Estimates, from a fitted model

# ML-estimated optical refractive index
RbGd(MoO<sub>4</sub>)<sub>2</sub> is 1.87
Sr(BrO<sub>3</sub>)<sub>2</sub> is 1.69
Rb<sub>2</sub>TeH<sub>4</sub>O<sub>6</sub> is 1.57
RbBC2F8 is 1.32
Fe<sub>2</sub>HoSbO<sub>6</sub> is 2.11
Li<sub>3</sub>Zn<sub>2</sub>Sn<sub>3</sub>Sb<sub>7</sub>O<sub>20</sub> is 2.05
magnesium zinc fluoride (Mg<sub>0.1</sub>Zn<sub>0.9</sub>F<sub>2</sub>) is 1.50
RbSbH<sub>6</sub> is 1.89
Ba<sub>3</sub>Fe<sub>4</sub>C<sub>4</sub>O<sub>16</sub> is 1.88
Ag2Cd(CO3)2 is 1.87
Al<sub>2</sub>SbPO<sub>8</sub> is 1.60
MoS<sub>2</sub>F<sub>12</sub> is 1.46
H<sub>8</sub>PbCl<sub>6</sub>O<sub>2</sub> is 1.72
BaSr<sub>2</sub>Si<sub>3</sub>O<sub>9</sub> is 1.67
silver cobalt bromide (Ag<sub>2</sub>CoBr<sub>4</sub>) is 2.08
strontium sodium iron fluoride (SrNa<sub>9</sub>Fe<sub>3</sub>F<sub>20</sub>) is 1.40
BaSi<sub>2</sub>Sn<sub>3</sub>Te<sub>6</sub>S<sub>3</sub> is 3.30
Sc1.98Fe0.02O3 is 1.98
Sr2YCoO5 [P21/c] is 2.02
beryllium gallium selenide (BeGa<sub>2</sub>Se<sub>4</sub>) [I-4, tetragonal] is 2.57
Ca2SO5 is 1.62
Hg9As3IrI3O14 is 2.37
Ca<sub>5</sub>P<sub>3</sub>O<sub>12</sub>Br is 1.68
Re2SnC10F2O10 is 1.77